NbPTe (No. 71), migration of the Te vacancy, path: the easiest
functional: ML-r2SCAN on a learned potential's paths
diffusion energy barrier: 1.25 eV

Ca2Pb2ZrTi3O12 (P1), (001) surface
functional: ML-DFT-r2SCAN
surface energy σ: 0.92 J/m²